Task: estimate the ML-r2SCAN result for barium orthostannate (space group No. 139).
Answer: mean electron mass 0.4 electron masses

Task: estimate the ML-r2SCAN result for Li<sub>3</sub>SF (space group No. 221).
Answer: mean electron mass 0.5 electron masses

Task: estimate the ML-r2SCAN result for Ni<sub>3</sub>HfS<sub>2</sub>F<sub>6</sub> (space group No. 164).
Answer: mean electron mass 3 electron masses

Task: estimate the ML-r2SCAN+rVV10 result for K2VSe2Te (space group P-1).
Answer: mean electron mass 3 electron masses

Task: estimate the ML-r2SCAN result for RaMnF6 (space group C2/m).
Answer: mean electron mass 6 electron masses

Q: What does ML-r2SCAN+rVV10 give for antimony sulfoiodide (space group No. 62)?
A: The mean electron mass is 0.4 electron masses.

Q: What does ML-r2SCAN+U+rVV10 give for Na<sub>2</sub>TlCrBr<sub>6</sub> (space group No. 146)?
A: The mean electron mass is 6 electron masses.

Task: estimate the ML-r2SCAN result for ScAlGe3O9 (space group P-1).
Answer: mean electron mass 0.4 electron masses

Q: What does ML-HSE06 with spin-orbit coupling where it matters give for Sr2ErBiO6 (space group P21/c) (carriers: electrons)?
A: The mean electron mass is 0.6 electron masses.

Q: What does ML-r2SCAN+rVV10 give for Sr<sub>3</sub>Sc<sub>2</sub>O<sub>5</sub>Br<sub>2</sub> (space group No. 139)?
A: The mean electron mass is 0.7 electron masses.

Q: What does ML-r2SCAN, without spin-orbit coupling, over all directions give for TiCr<sub>2</sub>O<sub>8</sub> (space group No. 14)?
A: The mean electron mass is 1.8 electron masses.

Task: estimate the ML-r2SCAN result for Ag<sub>2</sub>Cr<sub>3</sub>NbS<sub>8</sub> (space group No. 17).
Answer: mean electron mass 0.9 electron masses